Calculated results with some random noise added

formula & space group & system & theory & result \\
\hline
wurtzite ZnO & - & Ga on Zn's site next to a vacancy of Zn & approximate HSE06 & binding energy with the Fermi level at mid-gap 1.3 eV \\
Hf0.5Zr0.5O2 in hafnia's polar orthorhombic form, with Hf and Zr in alternate (001) planes & - & C in place of one O atom next to F replacing an O atom & approximate HSE06 & pair binding energy at total charge -2 0.26 eV \\
α-Al2O3 & R-3c & F_O-V_O pair & approximate HSE06 & binding energy (positive if they attract) (Fermi level at the valence band's top) -0.48 eV \\